formula & symmetry & functional & vibrational free energy (1000 K) [meV/atom] \\
\hline
B$_2$K$_3$O$_{12}$Sb$_3$ & P31m, trigonal & ML-DFT (r2SCAN) & -202 \\
Ag2ScAlSe4 & I-4, no. 82 & ML-r²SCAN+rVV10 & -467 \\